Estimated by a model fitted to DFT

zinc-blende AlAs, complex of a Cr interstitial and a Cu interstitial | ML-predicted HSE06 hybrid DFT | binding energy (energy released on pairing) for EF at midgap 0.08 eV
BN (F-43m), K on B's site next to Ti on B's site | ML-predicted HSE06 hybrid DFT | binding energy (energy released on pairing) for EF at the CBM 0.08 eV
alpha-quartz SiO2 (P3221), interstitial C next to interstitial Na | ML-predicted HSE06 hybrid DFT | binding energy (energy released on pairing) for neutral defects 3.77 eV
monoclinic HfO2 (P21/c), I on O's site next to Sc on Hf's site | estimated HSE06 hybrid DFT (remark: shallow levels aren't counted) | charge-state transition level (0/2+) referenced to the VBM 1.46 eV
wurtzite GaN (P63mc, hexagonal), complex of substitutional Na on the Ga site and substitutional Sn on the Ga site | ML-predicted HSE06 hybrid DFT (remark: shallow levels aren't counted) | charge-state transition level (0/+) referenced to the VBM 0.26 eV
tetragonal ZrO2, Va(O)-mediated C(O) diffusion, net charge 0 | ML-predicted r2SCAN meta-GGA | migration barrier 1.53 eV
zinc-blende GaSb (F-43m), F on Sb's site next to interstitial Co | ML-predicted HSE06 hybrid DFT | binding energy (energy released on pairing) for (F(Sb)-Co(i))[-] from F(Sb)[2-] + Co(i)[+] 1.13 eV
4H-SiC, Va(Si)-mediated Ti(Si) diffusion, net charge 0 | ML-estimated r2SCAN meta-GGA | migration barrier 4.97 eV
α-CaF2, complex of substitutional Re on the Ca site and substitutional Y on the Ca site | ML-HSE06 hybrid DFT (remark: shallow levels aren't counted) | charge-state transition level (+/2+) referenced to the VBM 6.21 eV
bixbyite Y2O3, interstitial Hf diffusion, net charge +4 | surrogate HSE06 hybrid DFT | migration barrier 2.04 eV
bixbyite In2O3, interstitial I diffusion, triply positive | ML-estimated r2SCAN meta-GGA | migration barrier 1.55 eV
zinc-blende GaAs (F-43m), Fe on Ga's site next to K on Ga's site | ML-predicted HSE06 hybrid DFT | binding energy (energy released on pairing) for (Fe(Ga)-K(Ga))[2-] from Fe(Ga)[-] + K(Ga)[-] 0.17 eV
bulk 2H-WS2, interstitial Nb diffusion, net charge +5 | surrogate r2SCAN meta-GGA | migration barrier 1.52 eV
antiferrodistortive TiSrO3, complex of substitutional Ba on the Ti site and substitutional Ca on the Sr site | ML-estimated HSE06 hybrid DFT | binding energy (energy released on pairing) for (Ba(Ti)-Ca(Sr))[2-] from Ba(Ti)[2-] + Ca(Sr)[0] 0.08 eV
hcp Ti, Va(Ti)-mediated Fe(Ti) diffusion | estimated r2SCAN meta-GGA | migration barrier 0.78 eV
wurtzite AlN (P63mc, hexagonal), complex of substitutional Be on the Al site and substitutional Fe on the Al site | estimated HSE06 hybrid DFT (remark: shallow levels aren't counted) | charge-state transition level (2-/-) referenced to the VBM 3.94 eV